Machine-learning estimates, not calculations

orthorhombic CoB(110)/hexagonal YCuO$_2$(11$\bar{2}$0) stack; surrogate r²SCAN+rVV10 (remark: this method failed a lab check: work of separation); W$_{sep}$ 2.26 J/m²
P63/mmc Sm(0001) on Pm-3n Nb3Sn(111); surrogate r²SCAN+rVV10; W$_{sep}$ 2.86 J/m²
P63/mmc Ti2AlN(0001) on Fm-3m PrH2(111); surrogate r²SCAN+rVV10; W$_{sep}$ 2.42 J/m²
orthorhombic Ru$_5$Si$_3$(010)/tetragonal CoSn$_2$(100) stack; surrogate r²SCAN+rVV10; W$_{sep}$ 2.47 J/m²